compound & space group & method & electron band mass [m0] \\
\hline
LiCaZrCl6 & P-31c & ML-r2SCAN+U+rVV10 & 10.3 \\
Cs6K4Se5S5 & P-1 & ML-r2SCAN+rVV10 & 1.14 \\
Na14Al3Ag3TeAs8 & Amm2 & ML-r2SCAN & 0.233 \\
Ag2PaSbO6 & Fm-3m & ML-r2SCAN & 0.49 \\
CuNiPt2O6 & Cmmm & ML-r2SCAN & 3.2 \\
NaAgSn2Br8 & P-1 & ML-r2SCAN+rVV10 & 0.91 \\
LiIn5S8 & F-43m & ML-r2SCAN & 0.157 \\
K2Sn(SeO4)2 & R-3m & ML-r2SCAN & 0.65 \\
CaAl9HfO15(BO3) & P63/m & ML-r2SCAN & 0.54 \\
Li4ZrS4 & C2/m & ML-r2SCAN & 0.70 \\
C13H11Cl2AsO2Se & P-1 & ML-r2SCAN+rVV10 & 5.3 \\
Pb2NiWO6 & Fm-3m & ML-r2SCAN+U+rVV10 & 1.72 \\
CoTiGe4O12 & C2 & ML-r2SCAN+U & 25.4 \\
Li3Mn3V2Fe5O17 & Cm & ML-r2SCAN+U & 4.8 \\
Ce3IBr7 & P3m1 & ML-r2SCAN+rVV10 & 19.1 \\
Eu14GdS7I16Br & P-1 & ML-r2SCAN+rVV10 & 2.11 \\
SnCl4·8H2O & C2/c & ML-r2SCAN & 0.95 \\
MgCd2(PO4)2 & P-1 & ML-r2SCAN & 0.46 \\
Ca6ZrS8 & Fm-3m & ML-r2SCAN & 0.76 \\
Sr2PuTcO6 & Fm-3m & ML-r2SCAN & 5.6 \\
K2LaCrO4 & P2/m & ML-r2SCAN+U & 1.80 \\
BaTbAgSe3 & Cmcm & ML-r2SCAN+rVV10 & 0.64 \\
TaNbS2Br6 & C2/m & ML-r2SCAN+rVV10 & 2.64 \\
Sn(BF4)2 & C2/m & ML-r2SCAN & 1.28 \\
La3ScMo2O12 & I41/amd & ML-HSE06 with spin-orbit coupling where it matters, over all directions & 2.48 \\
Li4Al3Si3O12Cl & P-43n & ML-r2SCAN & 0.52 \\
Si(SbO3)I & P21/c & ML-r2SCAN+rVV10 & 1.08 \\
BaSrH2Cl2 & P-1 & ML-r2SCAN & 0.75 \\
RbLi3Mg4Pb4O14 & P21 & ML-r2SCAN & 0.43 \\
Tl16TeSe7 & Fdd2 & ML-r2SCAN+rVV10 & 0.38 \\
Sr5Li10Ca5Sb6P4 & P-1 & ML-r2SCAN+rVV10 & 0.62 \\
Ag3MnSc3S8 & R-3m & ML-r2SCAN & 1.05 \\